| Compound | Space group | Theory | Lowest unscreened intraband plasma energy over electric-field directions [eV] |
|---|---|---|---|
| Zr4IrC2 | #63 | ML-r²SCAN | 1.8 |
| Na2Ni4AlGe | #164 | ML-r²SCAN | 1.9 |
| Zn3Ir2Ga | #123 | ML-r²SCAN | 4.8 |
| Ca3Rh3Zn | Cmcm | ML-r²SCAN | 2.2 |
| Sc2Co | P63/mmc | ML-r²SCAN | 2.0 |
| Mg7Ir3 | #12 | ML-r²SCAN | 3.4 |
| Ag2PdSn | #119 | ML-r²SCAN | 6.5 |
| Ba2Ag3Zn4Au | #115 | ML-r²SCAN | 3.5 |
| Al2ZnCr2Co12Ir | Fmm2 | ML-r²SCAN | 2.9 |
| BaSr2Zn2Ge2 | #166 | ML-r²SCAN+rVV10 | 1.3 |
| Zr5Bi3S | #193 | ML-r²SCAN | 2.2 |
| CaZn5Rh | #63 | ML-r²SCAN | 3.7 |
| Au3Ga8 | #12 | ML-r²SCAN | 4.6 |
| Sr3Al4 | #71 | ML-r²SCAN | 1.8 |
| Sr2Si2Ag3Pt3 | P3 | ML-r²SCAN | 2.5 |
| Ti2CoZn3 | #194 | ML-r²SCAN | 3.0 |
| LaGa2ZnN | P4/mmm | ML-r²SCAN | 3.4 |
| Mn2TaSi | #225 | ML-r²SCAN | 3.1 |
| Ca2Ta2InFe2Si3Pt8 | #139 | ML-r²SCAN | 1.5 |
| Sr3NiIn3Ge2 | P-62m | ML-r²SCAN | 2.6 |
| La4AsS3 | #65 | ML-r²SCAN | 4.4 |
| Y2IrPt3Ge4 | #115 | ML-r²SCAN | 3.5 |
| CaPt5Si2 | I4/mmm | ML-r²SCAN | 3.6 |
| La2PtSi8 | #123 | ML-r²SCAN | 2.8 |